Surrogate-model predictions

I on S's site next to O on S's site in 2H-WS2 in P63/mmc was studied in surrogate HSE06, where its complex binding energy (neutral defects, positive means attraction) equals 0.15 eV.
Within ML-predicted HSE06, a phosphorus-for-hafnium substitution adjacent to a calcium-for-hafnium substitution in monoclinic HfO2 in P21/c, #14 is found to have a complex binding energy (Ca_{Hf} (q = -2) + P_{Hf} (q = -3) ⇌ (Ca_{Hf}-P_{Hf}) (q = -5), positive means attraction) of -0.79 eV.
A nitrogen-for-carbon substitution adjacent to a molybdenum-for-carbon substitution in 4H-SiC was studied in ML-HSE06, where its complex binding energy (Mo_{C} (q = +1) + N_{C} (q = +1) ⇌ (Mo_{C}-N_{C}) (q = +2), positive means attraction) equals -0.19 eV.
Within surrogate HSE06, a silicon-for-oxygen substitution adjacent to a niobium-for-tin substitution in rutile SnO2 in P42/mnm, #136 is found to have a complex binding energy (Nb_{Sn} (q = +1) + Si_{O} (q = +6) ⇌ (Nb_{Sn}-Si_{O}) (q = +7), positive means attraction) of -1.17 eV.
Within ML-estimated HSE06, a vacancy on the selenium sublattice adjacent to an indium-for-tungsten substitution in 2H-WSe2 is found to have a complex binding energy (In_{W} (q = -2) + V_{Se} (q = 0) ⇌ (In_{W}-V_{Se}) (q = -2), positive means attraction) of 0.59 eV.
Be on Ga's site next to interstitial C in zinc-blende GaP in F-43m was studied in ML-HSE06, where its complex binding energy (Be_{Ga} (q = -1) + C_{i} (q = 0) ⇌ (Be_{Ga}-C_{i}) (q = -1), positive means attraction) equals 0.76 eV.
A vacancy of Si next to interstitial H in α-quartz SiO2 in P3221 was studied in ML-predicted HSE06, where its complex binding energy (V_{Si} (q = 0) + H_{i} (q = +1) ⇌ (V_{Si}-H_{i}) (q = +1), positive means attraction) equals 1.47 eV.
A scandium-for-cerium substitution adjacent to an arsenic-for-cerium substitution in cubic CeO2 was studied in estimated HSE06, where its complex binding energy (neutral defects, positive means attraction) equals 2.53 eV.
Within surrogate HSE06, a silicon-for-aluminum substitution adjacent to an indium-for-aluminum substitution in corundum (Al2O3) is found to have a complex binding energy (In_{Al} (q = -2) + Si_{Al} (q = -1) ⇌ (In_{Al}-Si_{Al}) (q = -3), positive means attraction) of 0.89 eV.
B on Zn's site next to interstitial F in InGaZnO4 in P2/m (an ordered alloy) was studied in ML-HSE06, where its complex binding energy (neutral defects, positive means attraction) equals 2.91 eV.
Ti on Al's site next to interstitial H in wurtzite AlN in P63mc was studied in estimated HSE06, where its complex binding energy (neutral defects, positive means attraction) equals 2.6 eV.
Be on La's site next to Fe on La's site in hexagonal La2O3 in P-3m1 was studied in ML-estimated HSE06, where its complex binding energy (Be_{La} (q = +1) + Fe_{La} (q = 0) ⇌ (Be_{La}-Fe_{La}) (q = +1), positive means attraction) equals 0.66 eV.
Within surrogate HSE06, a hydrogen interstitial adjacent to a fluorine-for-nitrogen substitution in hexagonal BN is found to have a complex binding energy (neutral defects, positive means attraction) of 3.69 eV.
A beryllium interstitial adjacent to nitrogen at a substitutional site in diamond-cubic Ge in Fd-3m, #227 was studied in ML-estimated HSE06, where its complex binding energy (N_{Ge} (q = -1) + Be_{i} (q = +2) ⇌ (N_{Ge}-Be_{i}) (q = +1), positive means attraction) equals 2.26 eV.
Within estimated HSE06, an yttrium-for-molybdenum substitution adjacent to a rhenium-for-molybdenum substitution in 2H-MoS2 in P63/mmc, #194 is found to have a complex binding energy (neutral defects, positive means attraction) of 1.54 eV.
Within ML-estimated HSE06, a tin-for-zinc substitution adjacent to a sodium-for-zinc substitution in zinc-blende ZnS in F-43m, #216 is found to have a complex binding energy (Na_{Zn} (q = -1) + Sn_{Zn} (q = +2) ⇌ (Na_{Zn}-Sn_{Zn}) (q = +1), positive means attraction) of 0.92 eV.
Within surrogate HSE06, a lithium-for-boron substitution adjacent to a gallium-for-boron substitution in zinc-blende BAs is found to have a complex binding energy (Ga_{B} (q = 0) + Li_{B} (q = -1) ⇌ (Ga_{B}-Li_{B}) (q = -1), positive means attraction) of 0.11 eV.
A chlorine interstitial adjacent to a beryllium interstitial in bixbyite In2O3 in Ia-3, #206 was studied in ML-HSE06, where its complex binding energy (Be_{i} (q = +2) + Cl_{i} (q = +1) ⇌ (Be_{i}-Cl_{i}) (q = +3), positive means attraction) equals -0.44 eV.
Within estimated HSE06, a phosphorus-for-silicon substitution adjacent to an arsenic-for-nitrogen substitution in sinoite (Si2N2O) is found to have a complex binding energy (As_{N} (q = 0) + P_{Si} (q = -3) ⇌ (As_{N}-P_{Si}) (q = -3), positive means attraction) of 1.49 eV.
Within ML-predicted HSE06, a gallium-on-oxygen antisite adjacent to an aluminum-for-gallium substitution in β-Ga2O3 in C2/m, #12 is found to have a complex binding energy (Al_{Ga} (q = 0) + Ga_{O} (q = -1) ⇌ (Al_{Ga}-Ga_{O}) (q = -1), positive means attraction) of -0.18 eV.
Within surrogate HSE06, a zirconium-for-gallium substitution adjacent to a beryllium-for-gallium substitution in zinc-blende GaAs is found to have a complex binding energy (Be_{Ga} (q = -1) + Zr_{Ga} (q = +1) ⇌ (Be_{Ga}-Zr_{Ga}) (q = 0), positive means attraction) of 0.31 eV.
Within ML-predicted HSE06, an iodine-for-oxygen substitution adjacent to an arsenic-for-oxygen substitution in m-ZrO2 is found to have a complex binding energy (As_{O} (q = +7) + I_{O} (q = +1) ⇌ (As_{O}-I_{O}) (q = +8), positive means attraction) of -0.39 eV.
Within estimated HSE06, a potassium interstitial adjacent to a vacancy on the arsenic sublattice in zinc-blende AlAs is found to have a complex binding energy (V_{As} (q = +1) + K_{i} (q = +1) ⇌ (V_{As}-K_{i}) (q = +2), positive means attraction) of 0.34 eV.
Within ML-predicted HSE06, a vanadium interstitial adjacent to a fluorine-for-oxygen substitution in cubic Y2O3 in Ia-3, #206 is found to have a complex binding energy (F_{O} (q = +1) + vanadium_{i} (q = +1) ⇌ (F_{O}-vanadium_{i}) (q = +2), positive means attraction) of -0.2 eV.
A fluorine-for-oxygen substitution adjacent to a beryllium-for-titanium substitution in rutile TiO2 in P42/mnm, #136 was studied in estimated HSE06, where its complex binding energy (neutral defects, positive means attraction) equals 2.68 eV.
Within estimated HSE06, a selenium-for-nitrogen substitution adjacent to a scandium-for-silicon substitution in β-Si3N4 in P63/m, #176 is found to have a complex binding energy (Sc_{Si} (q = 0) + Se_{N} (q = +1) ⇌ (Sc_{Si}-Se_{N}) (q = +1), positive means attraction) of 0.68 eV.
Within surrogate HSE06, Ga on Sn's site next to Ge on Sn's site in α-SnO in P4/nmm is found to have a complex binding energy (Ga_{Sn} (q = +1) + Ge_{Sn} (q = 0) ⇌ (Ga_{Sn}-Ge_{Sn}) (q = +1), positive means attraction) of 0.02 eV.
Within surrogate HSE06, Sb on Ge's site next to interstitial C in alpha-quartz GeO2 in P3121 is found to have a complex binding energy (Sb_{Ge} (q = 0) + C_{i} (q = 0) ⇌ (Sb_{Ge}-C_{i}) (q = 0), positive means attraction) of 1.31 eV.
Within ML-estimated HSE06, a gallium-for-silicon substitution adjacent to a barium-for-germanium substitution in zinc-blende SiGe in F-43m, #216 (an ordered alloy) is found to have a complex binding energy (Fermi energy at the valence band edge, positive means attraction) of 1.03 eV.
A lithium interstitial adjacent to a copper interstitial in alpha-GaN was studied in surrogate HSE06, where its complex binding energy (neutral defects, positive means attraction) equals 1.09 eV.
Within estimated HSE06, F on O's site next to N on O's site in wurtzite BeO in P63mc is found to have a complex binding energy (neutral defects, positive means attraction) of 6.4 eV.
Mg on Hf's site next to Mg on Zr's site in HfZrO4 in Pc (an ordered alloy) was studied in surrogate HSE06, where its complex binding energy (Mg_{Hf} (q = -2) + Mg_{Zr} (q = -2) ⇌ (Mg_{Hf}-Mg_{Zr}) (q = -4), positive means attraction) equals -0.52 eV.